Surrogate-model predictions

{"compound": "zinc-blende ZnS", "space_group": "F-43m", "system": "diffusion of interstitial Sn, net charge +4", "method": "ML-estimated r2SCAN meta-GGA", "migration barrier [eV]": 1.74}
{"compound": "rhombohedral YOF", "space_group": "R-3m", "system": "diffusion of interstitial Ca, doubly positive", "method": "ML-HSE06 hybrid DFT", "migration barrier [eV]": 1.9}
{"compound": "β-Si3N4", "space_group": "P63/m", "system": "diffusion of interstitial Te, doubly positive", "method": "estimated r2SCAN meta-GGA", "migration barrier [eV]": 0.21}
{"compound": "Y3Al5O12", "space_group": "Ia-3d", "system": "Nb migration by the interstitial mechanism, garnet, charge +1", "method": "ML-r2SCAN meta-GGA", "migration barrier [eV]": 1.16}
{"compound": "orthorhombic YF3", "space_group": "Pnma", "system": "diffusion of interstitial Pd, net charge 0", "method": "estimated r2SCAN meta-GGA", "migration barrier [eV]": 0.8}
{"compound": "polar orthorhombic HfO2", "space_group": "Pca21", "system": "diffusion of interstitial S, net charge 0", "method": "ML-HSE06 hybrid DFT", "migration barrier [eV]": 1.02}
{"compound": "Au", "system": "vacancy-mediated Ta diffusion on the Au sublattice", "method": "ML-predicted r2SCAN meta-GGA", "migration barrier [eV]": 0.59}
{"compound": "4H-SiC", "space_group": "P63mc", "system": "vacancy-mediated Zn diffusion on the Si sublattice, doubly negative", "method": "estimated HSE06 hybrid DFT", "migration barrier [eV]": 3.82}
{"compound": "fluorite-type CaF2", "space_group": "Fm-3m", "system": "vacancy-mediated Cl diffusion on the F sublattice, singly negative", "method": "estimated r2SCAN meta-GGA", "migration barrier [eV]": 3.12}
{"compound": "ZnO", "system": "diffusion of interstitial Pd, triply positive", "method": "estimated r2SCAN meta-GGA", "migration barrier [eV]": 0.9}
{"compound": "ZnTe", "system": "diffusion of interstitial Co, doubly positive", "method": "ML-predicted r2SCAN meta-GGA", "migration barrier [eV]": 0.39}
{"compound": "zinc-blende BAs", "space_group": "F-43m", "system": "diffusion of interstitial Lu, triply positive", "method": "ML-estimated r2SCAN meta-GGA", "migration barrier [eV]": 2.37}